Machine-learning estimates, not calculations

[ML-r2SCAN+rVV10] P63/mmc Pt2Si3(0001) on Im-3m V(110): work of separation W_sep = 4.2 J m-2
[ML-r2SCAN+rVV10] Fm-3m Pd(111) on P-3m1 MgI2(0001) (remark: this method failed a lab check: work of separation): work of separation W_sep = 0.63 J m-2
[ML-r2SCAN+rVV10] LaPb3(100) [Pm-3m] on Ag(111) [Fm-3m]: work of separation W_sep = 1.6 J m-2
[ML-r2SCAN+rVV10] Fm-3m Co2MnSn(111) on P6/mmm YGa2(11-20): work of separation W_sep = 3.76 J m-2